Approximate values from a learned model for known or invented materials (not calculations)

## La$_{2}$CoRu [Amm2]
ML-r²SCAN results
700–1350 nm absorption cross section per volume of a sphere in water in the small-particle limit: 3.66 μm²/μm³